Properties predicted by machine learning for possibly hypothetical materials:

When triclinic Cs2Li2GeS4 (P-1) (at 300 K) is calculated with ML-r2SCAN, the lattice contribution to thermal conductivity in the isotopically pure limit is 0.73 W/m-K.
We ran ML-r2SCAN+U on orthorhombic Li4Mn3Cr2CoO12 (Cmcm) (at 300 K) and found that its lattice contribution to thermal conductivity in the isotopically pure limit is 12.8 W/m-K.